At the ML-DFT-r2SCAN level, Pd2Ag3Au6 (space group Cmc21) shows a plasma frequency of 5.99 eV.